Estimates, from a fitted model

# ML-estimated band gap [eV]; ML-estimated high-frequency dielectric constant
Ce<sub>0.89</sub>Sm<sub>0.11</sub>O<sub>2</sub>: 3.14, 5.5
Gd<sub>3</sub>SiAg<sub>3</sub>Se<sub>8</sub>: 1.77, 7.9
CsCuBr0.15I2.85: 1.30, 6.3
LuTeI (C2/m): 2.24, 5.8
Cu<sub>2</sub>Zn<sub>0.98</sub>Cd<sub>0.02</sub>SnS<sub>4</sub>: 1.50, 7.3
AgPS<sub>2</sub>: 2.52, 6.7
Ba<sub>6.58</sub>Eu<sub>0.42</sub>B<sub>3</sub>O<sub>9</sub>F<sub>5</sub>: 3.61, 2.83
Al1.9Ag0.1S1.9: 2.52, 6.6
Zn0.9Cr2Hg0.1S4: 1.64, 7.3
C4GeH6S4: 2.71, 3.79
ScLiTe<sub>2</sub>: 1.16, 8.7
Rb<sub>3</sub>Sb<sub>0.67</sub>Bi<sub>1.33</sub>Br<sub>9</sub>: 2.36, 4.27
Cd<sub>0.9</sub>Zn<sub>0.1</sub>S<sub>0.5</sub>Se<sub>0.5</sub>: 2.07, 5.7
Gd<sub>6</sub>TeO<sub>12</sub>: 4.57, 4.07
Y<sub>2</sub>SrS<sub>4</sub> (Pnma): 3.07, 5.4
S<sub>0.97</sub>O<sub>0.03</sub> (P3<sub>1</sub>21): 2.79, 4.67
Cu<sub>0.9</sub>Ba<sub>0.1</sub>F<sub>2</sub>: 3.50, 2.54
CuTb2BaO5 (Pnma): 2.15, 4.50
KEr0.06Tm0.94S2: 3.95, 4.46
Nb2CuAsSe10: 1.02, 8.9
Na<sub>0.5</sub>Li<sub>1.5</sub>CuC<sub>2</sub>O<sub>6</sub>: 3.06, 2.71
GdBa<sub>4</sub>SbO<sub>8</sub>: 3.95, 4.02
Tl6ZnS3.97O0.03: 1.42, 9.0
Ba2P4(TeO6)3: 4.60, 3.27